{"formula": "rhombohedral Pd₂ZrAl (0001) surface", "sg": "R3̄m, No. 166", "xc": "ML-r2SCAN meta-GGA", "work function Φ [eV]": 3.7}
{"formula": "cubic FeCo₁₂NiIrRh (331) surface", "sg": "Fm3̄m, No. 225", "xc": "ML-r2SCAN meta-GGA", "work function Φ [eV]": 4.6}
{"formula": "orthorhombic La₄NTeSe₂ (023) surface", "sg": "Cmcm, No. 63", "xc": "ML-r2SCAN meta-GGA", "work function Φ [eV]": 2.6}
{"formula": "orthorhombic Sr₂Pt₃ (021) surface", "sg": "Cmce, No. 64", "xc": "ML-r2SCAN meta-GGA", "work function Φ [eV]": 2.5}
{"formula": "tetragonal VCo₅Al₄ (201) surface", "sg": "P4/mmm, No. 123", "xc": "ML-r2SCAN meta-GGA", "work function Φ [eV]": 4.5}
{"formula": "trigonal Al₃Zn₃Cu₄Pt₂ (0001) surface", "sg": "P3̄m1, No. 164", "xc": "ML-r2SCAN meta-GGA", "work function Φ [eV]": 4.5}
{"formula": "monoclinic Zr₂₁Te₅Ir₂Au₁₅ (010) surface", "sg": "Pm, No. 6", "xc": "ML-r2SCAN meta-GGA", "work function Φ [eV]": 4.0}
{"formula": "tetragonal La₃In₄Ge (102) surface", "sg": "I4/mcm, No. 140", "xc": "ML-r2SCAN meta-GGA", "work function Φ [eV]": 3.4}